Surrogate-model predictions

ML-predicted r2SCAN+rVV10 gives Fm-3m ScS(100) on Cmcm BaPd(111) a work of separation of 0.75 J/m².

ML-predicted r2SCAN+rVV10 gives I4/mcm Hf2Ge(112) on I4/mmm Ca4As2O(101) (remark: this method failed a lab check: work of separation) a work of separation of 1.56 J/m².

ML-predicted r2SCAN+rVV10 predicts that LaSn₃(111) (Pm3̄m)/V₃Ge(111) (Pm3̄n) has a work of separation of 2.89 J/m².

ML-predicted r2SCAN+rVV10 gives Ni₃Si(110) (Pm3̄m)/CdCl₂(0001) (R3̄m) (remark: this method failed a lab check: work of separation) a work of separation of 0.78 J/m².

ML-predicted r2SCAN+rVV10 gives Im-3m Fe(110) on Cmcm SrSn(010) a work of separation of 1.68 J/m².

ML-predicted r2SCAN+rVV10 gives Mo(110) on V-ended V2AlC(0001) (211 MAX structure) (remark: this method has passed no lab check, and failed one on pairs that react) a work of separation of 5.88 J/m².

ML-predicted r2SCAN+rVV10 predicts that La(0001) (P6₃/mmc)/Mo₃B₂(110) (P4/mbm) has a work of separation of 3.39 J/m².

ML-predicted r2SCAN+rVV10 gives Pd₄Se(001) (P4̄2₁c)/Pd₃B(001) (Pnma) a work of separation of 3.31 J/m².

ML-predicted r2SCAN+rVV10 gives NiTe₂(0001) (P3̄m1)/Ag(111) (Fm3̄m) a work of separation of 1.21 J/m².

ML-predicted r2SCAN+rVV10 predicts that NiS(022̄1) (R3m)/BaS(100) (Fm3̄m) (remark: this method failed a lab check: work of separation) has a work of separation of 0.7 J/m².

ML-predicted r2SCAN+rVV10 gives ThNi₂(101̄1) (P6/mmm)/LaCrO₃(100) (Pnma) (remark: this method failed a lab check: work of separation) a work of separation of 2.11 J/m².

ML-predicted r2SCAN+rVV10 predicts that Rh(110) (Fm3̄m)/BaAg₅(112̄1) (P6/mmm) has a work of separation of 2.89 J/m².